V2WS6 [P4_2/mnm] by ML-r2SCAN => bulk modulus 65 GPa
TiScHf3N5 [C2/m] by ML-PBEsol => bulk modulus 269 GPa
La2Gd4Se3O6 [P2_1/c] by ML-r2SCAN => bulk modulus 90 GPa
Zr8Al3GaSb4 [P-62m] by ML-r2SCAN => bulk modulus 111 GPa